Surrogate-model predictions

4H-SiC, Mg_Si-F_i complex
functional: estimated HSE06
pair binding energy at total charge 0: 2.03 eV

alpha-GaN, substitutional niobium on the gallium sublattice next to a Sb_Ga substitution
functional: ML-predicted HSE06
association energy for Nb_Ga(0) + Sb_Ga(+2) + e⁻ → Nb_Ga–Sb_Ga(+1): 0.43 eV

monoclinic HfO2, Si_Hf-Te_O complex
functional: ML-HSE06
remark: shallow levels aren't counted
+4/+2 thermodynamic level (from VBM): 1.63 eV

hexagonal La2O3, I on O's site next to Ta on La's site
functional: ML-HSE06
remark: shallow levels aren't counted
-2/-3 thermodynamic level below the CBM: 0.2 eV

alpha-Al2O3, C_O-Cl_i pair
functional: estimated HSE06
energy lowering upon pairing, C_O(+2) + Cl_i(+1) → C_O–Cl_i(+3): 2.2 eV

alpha-quartz GeO2, molybdenum at a germanium site beside magnesium on the germanium site
functional: estimated HSE06
remark: shallow levels aren't counted
ε(+1/0) referenced to the valence band edge: 1.86 eV

Si, vanadium at an interstitial site next to Cl at an interstitial site
functional: ML-HSE06
remark: shallow levels aren't counted
(+2/+1) charge transition level above the VBM: 0.43 eV